Predictions of a model fitted to DFT (not first-principles results).

We ran ML-r²SCAN on amorphous Ti0.78Ta0.19Lu0.03O2.08 (remark: a learned potential made the glass) and found that its static relative permittivity is 28.1.
When amorphous La0.42Sr0.35Hf0.23O1.44 is calculated with ML-r²SCAN (remark: a learned potential made the glass), the static relative permittivity is 19.7.
We ran ML-r²SCAN on amorphous Ga0.15Te0.81Se0.04 (remark: a learned potential made the glass) and found that its static relative permittivity is 30.5.
When amorphous Ca51Hf49 oxide is calculated with ML-r²SCAN (remark: a learned potential made the glass), the static relative permittivity is 15.7.
When amorphous Ge28Te46Se26 is calculated with ML-r²SCAN (remark: a learned potential made the glass), the static relative permittivity is 17.5.
We ran ML-r²SCAN on amorphous Ge0.07P0.7S0.23 (remark: a learned potential made the glass) and found that its static relative permittivity is 8.7.
We ran ML-r²SCAN on amorphous Hf70Al30 oxynitride with 13% N (remark: a learned potential made the glass) and found that its static relative permittivity is 17.5.
We ran ML-r²SCAN on amorphous As97Si3 oxide (remark: a learned potential made the glass) and found that its static relative permittivity is 8.6.
When amorphous Ge91Cu9 oxide is calculated with ML-r²SCAN (remark: a learned potential made the glass), the static relative permittivity is 6.00.
We ran ML-r²SCAN on amorphous Ge0.49In0.26Sn0.25O1.87 (remark: a learned potential made the glass) and found that its static relative permittivity is 11.6.
We ran ML-r²SCAN on amorphous Si0.74Mg0.26O1.74 (remark: a learned potential made the glass) and found that its static relative permittivity is 5.23.
We ran ML-r²SCAN on amorphous Ti0.41Al0.32Zr0.15Sr0.12O1.72 (remark: a learned potential made the glass) and found that its static relative permittivity is 17.5.
We ran ML-r²SCAN on amorphous boron strontium oxynitride (Sr/(B+Sr) = 0.27, N/(N+O) = 0.08) (remark: a learned potential made the glass) and found that its static relative permittivity is 7.13.
When amorphous silicon calcium oxynitride (Ca/(Si+Ca) = 0.17, N/(N+O) = 0.54) is calculated with ML-r²SCAN (remark: a learned potential made the glass), the static relative permittivity is 8.2.
When amorphous Te0.88Al0.12O1.94 is calculated with ML-r²SCAN (remark: a learned potential made the glass), the static relative permittivity is 19.8.
When amorphous Si0.85Ti0.15Ox is calculated with ML-r²SCAN (remark: a learned potential made the glass), the static relative permittivity is 4.61.
We ran ML-r²SCAN on amorphous Si58B23Zr19 oxide (remark: a learned potential made the glass) and found that its static relative permittivity is 5.55.
When amorphous Hf0.64Al0.19Ti0.11La0.06O1.88 is calculated with ML-r²SCAN (remark: a learned potential made the glass), the static relative permittivity is 18.5.
When amorphous Hf0.96Nb0.04O2.02 is calculated with ML-r²SCAN (remark: a learned potential made the glass), the static relative permittivity is 19.6.
We ran ML-r²SCAN on amorphous Bi0.06Ge0.12Se0.82 (remark: a learned potential made the glass) and found that its static relative permittivity is 10.0.
When amorphous Sn0.43In0.34Ga0.23Ox is calculated with ML-r²SCAN (remark: a learned potential made the glass), the static relative permittivity is 14.6.
When amorphous Hf83Y17 oxide is calculated with ML-r²SCAN (remark: a learned potential made the glass), the static relative permittivity is 19.3.
When amorphous aluminum silicon hafnium oxynitride (Si/(Al+Si+Hf) = 0.3, Hf/(Al+Si+Hf) = 0.14, N/(N+O) = 0.13) is calculated with ML-r²SCAN (remark: a learned potential made the glass), the static relative permittivity is 8.8.
We ran ML-r²SCAN on amorphous In0.36Hf0.33Ge0.31O1.82 (remark: a learned potential made the glass) and found that its static relative permittivity is 14.3.
We ran ML-r²SCAN on amorphous In0.05Se0.78S0.17 (remark: a learned potential made the glass) and found that its static relative permittivity is 8.7.
We ran ML-r²SCAN on amorphous Zr54C25Hf15La6 oxide (remark: a learned potential made the glass) and found that its static relative permittivity is 18.6.
When amorphous La0.72Si0.18Ga0.1O1.59 is calculated with ML-r²SCAN (remark: a learned potential made the glass), the static relative permittivity is 20.6.
We ran ML-r²SCAN on amorphous Zr0.38Ga0.12Si0.41Te0.09 (remark: a learned potential made the glass) and found that its static relative permittivity is 18.6.
We ran ML-r²SCAN on amorphous Sn0.6Zr0.29Ge0.11O2 (remark: a learned potential made the glass) and found that its static relative permittivity is 15.7.
When amorphous Te22In23Se55 is calculated with ML-r²SCAN (remark: a learned potential made the glass), the static relative permittivity is 22.5.
We ran ML-r²SCAN on amorphous W0.33Zn0.28Ge0.22In0.17O1.96 (remark: a learned potential made the glass) and found that its static relative permittivity is 11.1.
We ran ML-r²SCAN on amorphous Si0.5Al0.4B0.1O1.75 (remark: a learned potential made the glass) and found that its static relative permittivity is 5.06.